In place of calculations or measurements, all entries below give a machine-learned model's estimate of what the named method would yield. Some random noise has been added.

The ML-estimated HSE06 data give the neutral binding energy (referenced to the two isolated neutral defects, positive if pairing is favoured) for a complex of an interstitial Ti atom and one Cu atom in an interstitial position at nearest-neighbour separation in bulk 2H-WS2 as about 0.7 eV.
At the ML-estimated HSE06 level, the pairwise binding energy for ZnO (P63mc) in which the O monovacancy has captured an interstitial Mo atom (remark: all defects neutral) is 1.7 eV.
Within ML-estimated HSE06, the complex binding energy (sum of the two neutral formation energies minus that of the neutral pair) for AlN (P63mc) containing substitutional C on the N site and the Mo-on-Al substitution as nearest neighbours comes to 2.51 eV.
System: a defect pair in β-Ga2O3 with a single Sb atom replacing O next to Cr at an interstitial site; functional: ML-estimated HSE06; neutral-state binding energy: 2.0 eV.
In this work, the binding energy (separated minus paired, all defects neutral) for the Sb_O substitutional defect and S substituting for O on neighbouring sites in Cu2O (Pn-3m) at the ML-estimated HSE06 level is -0.67 eV.
